Estimates for ideal, clean interfaces

When the TaC(100)/NbAs(001) interface is calculated with estimated r²SCAN+rVV10, the interface separation energy is 3.2 J m-2.

We ran estimated r²SCAN+rVV10 on the CaCl2(010)/PrOCl(001) interface and found that its interface separation energy is 0.49 J m-2.

When the Bi2Ru2O7(111)/As(0001) interface is calculated with estimated r²SCAN+rVV10, the interface separation energy is 1.05 J m-2.

When the LaSe(100)/CaBr2(010) interface is calculated with estimated r²SCAN+rVV10 (remark: this method failed a lab check: work of separation), the interface separation energy is 0.54 J m-2.

We ran estimated r²SCAN+rVV10 on the Ni2B(211)/bcc W(110) interface and found that its interface separation energy is 5.19 J m-2.

We ran estimated r²SCAN+rVV10 on the TiGa3(001)/CoSn2(110) interface and found that its interface separation energy is 2.05 J m-2.

We ran estimated r²SCAN+rVV10 on C2/m Ni3Sn4(001) on Pm-3n Mo3Si(110) and found that its interface separation energy is 3.66 J m-2.

When Im-3m Ta(110) on Cmcm HfGe2(010) is calculated with estimated r²SCAN+rVV10, the interface separation energy is 4.52 J m-2.

When the Fe(110)/MoSi2(110) interface is calculated with estimated r²SCAN+rVV10, the interface separation energy is 4.48 J m-2.

We ran estimated r²SCAN+rVV10 on the AlTi4N3(0001)/CaH2(011) interface (remark: this method failed a lab check: work of separation) and found that its interface separation energy is 2.14 J m-2.

We ran estimated r²SCAN+rVV10 on Co(0001) on ReO3(110) (rhenium trioxide structure) (remark: this method has passed no lab check, and failed one on pairs that react) and found that its work of interfacial separation per unit area is 1.49 J m-2.

We ran estimated r²SCAN+rVV10 on Pd(111)/LaPO4(010) (remark: this method failed a lab check: a work of adhesion's change between two substrates) and found that its work of interfacial separation per unit area is 0.73 J m-2.

We ran estimated r²SCAN+rVV10 on P-3m1 PtSe2(0001) on F-43m AlSb(100) (remark: this method failed a lab check: work of separation) and found that its interface separation energy is 0.44 J m-2.

When Pa-3 RuTe2(100) on Fm-3m CaSe(100) is calculated with estimated r²SCAN+rVV10, the interface separation energy is 0.35 J m-2.

When Fm-3m MgO(100) on I4/mmm Rb2CaH4(001) is calculated with estimated r²SCAN+rVV10, the interface separation energy is 0.28 J m-2.

When V(110) on C(110) (diamond structure) is calculated with estimated r²SCAN+rVV10 (remark: this method failed its lab check), the work of interfacial separation per unit area is 7.2 J m-2.

When Y(0001)/tetragonal zirconia-structured HfO2(101) is calculated with estimated r²SCAN+rVV10 (remark: this method failed a lab check: a work of adhesion's change between two substrates), the work of interfacial separation per unit area is 2.13 J m-2.

When I4/mcm CuAl2(211) on Cmcm ScGe(010) is calculated with estimated r²SCAN+rVV10, the interface separation energy is 2.17 J m-2.

When the Ta5B6(010)/Ta2GaC(0001) interface is calculated with estimated r²SCAN+rVV10, the interface separation energy is 6.27 J m-2.

When the Ti3AlC(110)/KLaTe2(01-12) interface is calculated with estimated r²SCAN+rVV10 (remark: this method failed a lab check: work of separation), the interface separation energy is 1.47 J m-2.

We ran estimated r²SCAN+rVV10 on Zr(0001) on Sr-ended SrHfO3(010) (orthorhombic perovskite structure) (remark: this method failed a lab check: a work of adhesion's change between two substrates) and found that its work of interfacial separation per unit area is 1.62 J m-2.

When the NbAu2(11-20)/CoAl(110) interface is calculated with estimated r²SCAN+rVV10, the interface separation energy is 4.11 J m-2.

When the Ni3Sn4(001)/CrGeTe3(0001) interface is calculated with estimated r²SCAN+rVV10 (remark: this method failed a lab check: work of separation), the interface separation energy is 0.61 J m-2.

We ran estimated r²SCAN+rVV10 on the LaRh2(100)/ZrTe(11-20) interface and found that its interface separation energy is 2.6 J m-2.

When the Nb3Ge(100)/MoP(10-10) interface is calculated with estimated r²SCAN+rVV10, the interface separation energy is 3.6 J m-2.

When the TiRe(111)/Y5Ge3(0001) interface is calculated with estimated r²SCAN+rVV10, the interface separation energy is 3.45 J m-2.

When C2/m Ni3Sn4(100) on Cmcm ZrSi(111) is calculated with estimated r²SCAN+rVV10, the interface separation energy is 3.05 J m-2.

When the TmTl(111)/ScRh3(111) interface is calculated with estimated r²SCAN+rVV10, the interface separation energy is 3.29 J m-2.

We ran estimated r²SCAN+rVV10 on the Os(0001)/Cu2HgGeS4(103) interface (remark: this method failed a lab check: work of separation) and found that its interface separation energy is 2.88 J m-2.

We ran estimated r²SCAN+rVV10 on the MoSi2(101)/Pd3S(111) interface and found that its interface separation energy is 3.59 J m-2.

We ran estimated r²SCAN+rVV10 on the Fe4N(110)/GdGaO3(100) interface (remark: this method failed a lab check: work of separation) and found that its interface separation energy is 2.31 J m-2.

We ran estimated r²SCAN+rVV10 on the Os(10-11)/Ag3PSe4(010) interface (remark: this method failed a lab check: work of separation) and found that its interface separation energy is 2.41 J m-2.